Surrogate-model predictions

With ML-predicted hybrid DFT (HSE06), we obtain for Y on Sn's site next to Zn on Sn's site in rutile SnO2 (P42/mnm) a binding energy of the complex ((Y_Sn-Zn_Sn) (q = -2) from Y_Sn (q = -1) + Zn_Sn (q = -1), > 0 is attractive) of 0.25 eV.

Calculations on a complex of a substitutional Si impurity at the Hf site and a substitutional Sc impurity at the Hf site in baddeleyite-type hafnium oxide with ML-predicted hybrid DFT (HSE06) yield a binding energy of the complex ((Sc_Hf-Si_Hf) (q = -1) from Sc_Hf (q = -1) + Si_Hf (q = 0), > 0 is attractive) of 0.25 eV.

With ML-predicted hybrid DFT (HSE06), we obtain for a complex of the F interstitial and the Cl interstitial in wurtzite gallium nitride (remark: shallow levels aren't counted) an ε(1-/2-) − E_v of 3.03 eV.

With estimated hybrid DFT (HSE06), we obtain for a complex of a substitutional Zn impurity and a substitutional Au impurity in diamond cubic silicon (Fd-3m) a binding energy of the complex ((Au_Si-Zn_Si) (q = -2) from Au_Si (q = 0) + Zn_Si (q = -2), > 0 is attractive) of 1.12 eV.

With ML-hybrid DFT (HSE06), we obtain for a complex of a C self-interstitial and a substitutional Sb impurity at the Si site in 4H-silicon carbide a binding energy of the complex (neutral defects, > 0 is attractive) of 1.08 eV.

Calculations on Re migration by the interstitial mechanism in GaP (F-43m) (zinc-blende, charge 0) with ML-DFT (r2SCAN) yield a migration barrier of 1.08 eV.

With ML-estimated hybrid DFT (HSE06), we obtain for a complex of an In monovacancy and a substitutional Cd impurity at the Ga site in CuAu-I ordered In0.5Ga0.5As (P-4m2) (ordered alloy) (remark: shallow levels aren't counted) an ε(0/2-) − E_v of 0.53 eV.

Calculations on Sr on Al's site next to Zn on Al's site in alpha-Al2O3 (R-3c) with surrogate hybrid DFT (HSE06) yield a binding energy of the complex (neutral defects, > 0 is attractive) of 0.77 eV.